Estimates for ideal, clean interfaces

Compound, Method, Remark, Result
Mo3Ga (110) [Pm-3n] on CuI (110) [F-43m], ML-predicted r²SCAN+rVV10, this method failed a lab check: work of separation, ideal work of separation (W_sep) 1.96 J/m^2
MoB (112) covered by K (110), ML-predicted r²SCAN+rVV10, "this method has passed no lab check, and failed one on pairs that react", separation work 1.24 J/m^2